Machine-learning estimates, not calculations

Formula & Symmetry & System & Theory & Result \\
\hline
silicon & - & nearest-neighbour pair of a single B atom replacing Si and one Ag atom in place of a host Si atom & ML-predicted HSE06 & neutral-state association energy 0.8 eV \\
α-Al2O3 & - & Li on the Al site paired with substitutional Mg on the Al sublattice & ML-estimated HSE06 & complex binding energy with E_F at the conduction band's bottom -0.99 eV \\
C & Fd-3m & Be_C-K_i complex & ML-estimated HSE06 & reaction energy gain for Be_C(0) + K_i(+1) → Be_C–K_i(+1) 2.2 eV \\
wurtzite GaN & - & As atom occupying a N site paired with Y on the Ga site & ML-predicted HSE06 & binding energy associated with As_N(+1) + Y_Ga(0) → As_N–Y_Ga(+1) -0.16 eV \\
monoclinic HfO2 & P21/c & interstitial O next to interstitial vanadium (V, which isn't a vacancy) & ML-predicted HSE06 & complex binding energy ($\mathrm{O_{i}}^{0}$ + $\mathrm{vanadium_{i}}^{3+}$ → ($\mathrm{O_{i}}$-$\mathrm{vanadium_{i}}$)$^{3+}$, energy released on pairing) 0.33 eV \\
beta-Ga2O3 & C2/m & Y_Ga-Cr_i complex & estimated HSE06 & binding energy at E_F = the host's own trapped hole's level 0.01 eV \\
SiGe, ordered as zinc blende (the real alloy is random) & - & N_Ge-V_Ge pair & ML-HSE06 & binding energy with pair and constituents neutral 0.99 eV \\
monoclinic ZrO2 & P21/c & F on O's site next to Zn on Zr's site & surrogate HSE06 & binding energy in the neutral charge state 4.55 eV \\
HfZrO4 & Pc & Al on Zr's site next to Zn on Hf's site, an ordered alloy & surrogate HSE06 & binding energy for E_F pinned at the host's own trapped hole's level 0.9 eV \\
2H-WSe2 & P63/mmc & Nb_W-Ti_W pair & ML-predicted HSE06 & energy gain upon Nb_W(-1) + Ti_W(0) → Nb_W–Ti_W(-1) -0.07 eV \\
wurtzite AlN & P63mc & Zn_Al-O_i complex & ML-estimated HSE06 & binding energy when E_F lies at the valence band's top 0.54 eV \\
3C-SiC & - & substitutional Mg on the C site as a nearest neighbour of one Br atom in place of a host C atom & surrogate HSE06 & energy released by the reaction Br_C(+3) + Mg_C(0) → Br_C–Mg_C(+3) 0.87 eV \\
diamond-cubic Ge & - & Cl on Ge's site next to Pd on Ge's site & surrogate HSE06 & stabilization energy of the pair in Cl_Ge(+1) + Pd_Ge(-1) → Cl_Ge–Pd_Ge(0) 1.8 eV \\
wurtzite BeO & - & Sr at a site normally held by Be in the first coordination shell of a single Nb atom replacing Be & estimated HSE06 & binding energy of the pair in charge state -1 0.77 eV \\
rutile (TiO2) & - & interstitial Fe immediately neighbouring Sn occupying one Ti site & estimated HSE06 & association energy for Sn_Ti(0) + Fe_i(+2) → Sn_Ti–Fe_i(+2) 0.02 eV \\
wurtzite ZnO & P63mc & Nb on Zn's site next to interstitial vanadium (V, which isn't a vacancy) & ML-estimated HSE06 & binding energy for Fermi energy at the valence band edge (positive = bound) -2.83 eV \\
alpha-quartz GeO2 & - & Ti on Ge's site next to Ti on Ge's site & ML-HSE06 & binding energy (positive if they attract) (Ti_Ge(0) + Ti_Ge(+1) → Ti_Ge–Ti_Ge(+1)) 0.39 eV \\
bixbyite In2O3 & - & Ti_In substitutional defect directly beside one Fe atom in place of a host In atom & ML-predicted HSE06 & binding energy (positive if they attract) (Fe_In(-1) + Ti_In(+1) → Fe_In–Ti_In(0)) 0.47 eV \\
alpha-quartz SiO2 & P3221 & complex of iron at a silicon site and sulfur in place of one oxygen atom & ML-estimated HSE06 & binding energy at E_F = mid-gap 0.51 eV \\
bulk hexagonal BN & - & Nb on the B sublattice and a single Cl atom replacing N on neighbouring sites & estimated HSE06 & energy gain upon Cl_N(+2) + Nb_B(0) → Cl_N–Nb_B(+2) 1.46 eV \\
zinc-blende GaAs & F-43m & one Ge atom in place of a host Ga atom paired with the C interstitial at nearest-neighbour distance & ML-predicted HSE06 & charge-neutral pair binding energy 0.87 eV \\
C-type Y2O3 & - & 1NN complex of C at an interstitial site with F occupying one O site & ML-estimated HSE06 & binding energy with the Fermi level at mid-gap 0.24 eV \\
hexagonal La2O3 & P-3m1 & interstitial Na atom immediately neighbouring the Al-on-La substitution & surrogate HSE06 & binding energy of the pair in charge state +1 0.51 eV \\
ZB InP & - & vacancy on the In sublattice directly beside a single Cu atom replacing In & ML-HSE06 & pair binding energy (Cu_In(-2) + v_In(-1) → Cu_In–v_In(-3)) -0.1 eV \\
2H-MoS2 & P63/mmc & Be_Mo-Be_Mo complex & ML-HSE06 & binding energy of the neutral pair 1.3 eV \\
rutile SnO2 & P42/mnm & substitutional Ga on the Sn site next to the La_Sn substitutional defect & surrogate HSE06 & energy lowering upon pairing, Ga_Sn(-1) + La_Sn(-1) → Ga_Sn–La_Sn(-2) -0.18 eV \\
CaF2 & Fm-3m & Br replacing a F atom paired with Ga replacing a Ca atom & ML-estimated HSE06 & binding energy, neutral complex from neutral partners 1.1 eV \\
GaSb-I & - & V_Sb defect and the F_Sb substitutional defect on neighbouring sites & ML-estimated HSE06 & energy gain upon F_Sb(0) + v_Sb(+1) → F_Sb–v_Sb(+1) 0.88 eV \\